Estimates for ideal, clean interfaces

ML-predicted r²SCAN+rVV10 gives a hexagonal Zr5Al3C(0001)/cubic CoAl(110) stack a work of separation of 3.63 J m⁻².
ML-predicted r²SCAN+rVV10 predicts that a rhombohedral Ni3Se2(01-12)/orthorhombic Cr3C2(001) stack has a work of separation of 2.65 J m⁻².
ML-predicted r²SCAN+rVV10 predicts that a cubic Au(110)/tetragonal TaAs(001) stack has a work of separation of 3.35 J m⁻².
ML-predicted r²SCAN+rVV10 predicts that an orthorhombic ZnSiN2(100)/orthorhombic LiC(101) stack has a work of separation of 1.59 J m⁻².
ML-predicted r²SCAN+rVV10 predicts that a tetragonal HfH2(101)/tetragonal SrO2(001) stack (remark: this method failed a lab check: work of separation) has a work of separation of 0.67 J m⁻².
ML-predicted r²SCAN+rVV10 predicts that a cubic AlAs(111)A/rhombohedral KNdS2(0001) stack has a work of separation of 0.44 J m⁻².
ML-predicted r²SCAN+rVV10 predicts that a hexagonal TaS2(0001)/rhombohedral RbLaO2(0001) stack (remark: this method failed a lab check: work of separation) has a work of separation of 0.53 J m⁻².
ML-predicted r²SCAN+rVV10 predicts that a tetragonal Ta3B2(110)/trigonal BaMg2As2(10-11) stack (remark: this method failed a lab check: work of separation) has a work of separation of 1.85 J m⁻².
ML-predicted r²SCAN+rVV10 predicts that a cubic Pd3Sn(100)/cubic Ir3Ge7(100) stack has a work of separation of 3.3 J m⁻².
ML-predicted r²SCAN+rVV10 predicts that a monoclinic Ga4GeO8(20-1)/tetragonal Sm2O2Te(103) stack has a work of separation of 0.9 J m⁻².
ML-predicted r²SCAN+rVV10 predicts that the interface between Fe(110) and VC(110) (remark: this method has passed no lab check, and failed one on pairs that react) has a work of separation of 5.06 J m⁻².
ML-predicted r²SCAN+rVV10 gives C2/c LiTa3O8(010) on P63mc MgTe(10-10) a work of separation of 0.78 J m⁻².
ML-predicted r²SCAN+rVV10 gives a cubic NdCd(110)/cubic Cs2TeCl6(110) stack (remark: this method failed a lab check: work of separation) a work of separation of 1.54 J m⁻².
ML-predicted r²SCAN+rVV10 gives Fd-3m Ag2MoO4(111) on P63/mmc MoS2(0001) a work of separation of 0.49 J m⁻².
ML-predicted r²SCAN+rVV10 predicts that P-3m1 ZrTe2(0001) on P-1 Bi4O7(010) (remark: this method failed a lab check: work of separation) has a work of separation of 0.26 J m⁻².
ML-predicted r²SCAN+rVV10 gives a cubic TbNiSb(100)/rhombohedral RbSmSe2(10-14) stack a work of separation of 1.23 J m⁻².
ML-predicted r²SCAN+rVV10 gives the interface between La(111) and VC(001) (remark: this method has passed no lab check, and failed one on pairs that react) a work of separation of 2.49 J m⁻².
ML-predicted r²SCAN+rVV10 predicts that a cubic Yb(100)/cubic PbTe(100) stack (remark: this method failed a lab check: work of separation) has a work of separation of 1.33 J m⁻².
ML-predicted r²SCAN+rVV10 predicts that an orthorhombic NbB(001)/hexagonal Co(0001) stack has a work of separation of 4.18 J m⁻².
ML-predicted r²SCAN+rVV10 predicts that a cubic TbZn(110)/cubic Sr3SnO(110) stack has a work of separation of 1.25 J m⁻².
ML-predicted r²SCAN+rVV10 gives a cubic TaC(100)/tetragonal TaRu(101) stack a work of separation of 3.6 J m⁻².
ML-predicted r²SCAN+rVV10 predicts that a tetragonal Zr9S2(001)/cubic PdGa(100) stack has a work of separation of 3.23 J m⁻².
ML-predicted r²SCAN+rVV10 predicts that Fd-3m ScNi2(111) on Pnnm FeSe2(101) (remark: this method failed a lab check: work of separation) has a work of separation of 2.61 J m⁻².
ML-predicted r²SCAN+rVV10 gives Fd-3m C(100) on R-3c InBO3(10-14) a work of separation of 1.9 J m⁻².